* Ba₅Pa₄O₁₅ [P3̄c1, trigonal]: ML-hybrid DFT (HSE06) electronic permittivity 3.9
* CeRu₂N₂ [Fddd, orthorhombic], (111) face: ML-DFT (r2SCAN) adsorption energy of H by r2SCAN -0.9 eV
* KCd2Zn2As2P [R-3m], Li on Zn's site: ML-r2SCAN with HSE06 band edges (remark: further charges may be stable) transition level above valence band (0/-1) 0.0 eV
* Cs₂Nb₂Cl₃F₉ [R3m, rhombohedral], (112̄0) face: ML-DFT (r2SCAN) ionization energy 8.0 eV
* Be₂Al₄Si₅O₁₈ [Cccm, orthorhombic], aluminum on the silicon site: ML-DD-RSH-CAM (remark: further charges may be stable) transition level above valence band (0/-1) 3.4 eV
* NiPtAs₂ [P3̄m1, trigonal]: ML-DFT (r2SCAN) plasma frequency 6.1 eV
* BaMnZn₂P₂F₂ [P4/n, tetragonal]: ML-DFT (r2SCAN) predicted band gap 0.9 eV
* In0.5Ga0.5P/GaAs0.3125P0.6875 on GaAs0.125P0.875(001): ML-HSE06 + SOC (remark: this method failed a lab check) hole barrier from the first layer into the second 0.0 eV
* cubic ThO₂(111)/monoclinic BiVO₄(110), lattice match 3: ML-r2SCAN+rVV10 (remark: this method failed a lab check) work of separation 0.7 J/m²
* Ba2Ga2O5 [P21/c], (001) surface: ML-DFT (r2SCAN) ionization energy 4.6 eV
* Ta₆₁Ni₂₁Nb₁₈ glass (at.%): ML-DFT (r2SCAN) (remark: a learned potential made the glass) density 13.9 g/cm³
* Sr4Zr3O10 [I4/mmm]: ML-DFT (r2SCAN) bulk modulus 149 GPa
* Na₃LiZr₂S₆ [C2/m, monoclinic], substitutional niobium impurity at the zirconium site: an ML model of the study of a defect (r2SCAN, against HSE06's band edges, with one trapped carrier's self-interaction removed) (remark: further charges may be stable) defect's formation energy in mid-gap, under the growth that favours it 0.1 eV
* WTaZn₆ [P6₃/mmc, hexagonal]: ML-DFT (PBEsol) bulk modulus 156 GPa
* crystalline Co₃MoN₄ in contact with a-ZrO₂, with 2 interfacial O atoms per nm²: ML-DFT (r2SCAN) (remark: a learned potential made the glass; this method failed a lab check) effective work function 4.4 eV
* CInO₄ [P4̄2₁m, tetragonal]: ML-HSE06, on the structure from r2SCAN+U electronic permittivity 3.4
* RbNa2P3O9 [P-1], Rb vacancy, in the growth that favours it most: ML-r2SCAN with HSE06 band edges (remark: further charges may be stable) formation energy with Fermi level in mid gap -0.5 eV
* Mg3BeGa8Te16 [P-4]: ML-DFT (r2SCAN) electronic permittivity by r2SCAN 8
* Cr₇O₅F₁₁ [C2, monoclinic]: ML-DFT (r2SCAN) (remark: without LO-TO splitting) highest zone-center phonon frequency 711 cm-1
* HgZn₂Se₃ [Cc, monoclinic], (010) face: ML-DFT (r2SCAN) surface energy 0.3 J/m2
* Ce(001) coating on N-terminated δ-MoN-structured MoN(112̄0): ML-r2SCAN+rVV10 (remark: this method failed a lab check) work of separation 3.4 J/m²
* Ag₃Sn/AlGaN₂(0001̄) stack: ML-r2SCAN with HSE06 band edges (remark: this method failed a lab check) electron barrier 2.8 eV
* vanadyl arsenate (VAsO₅) [Pmmn, orthorhombic]: ML-DFT (r2SCAN) mean electron effective mass 3 m_e
* nickel containing dissolved carbon at 400 kelvin: ML-DFT (r2SCAN) free energy of segregation to grain boundaries -0.8 eV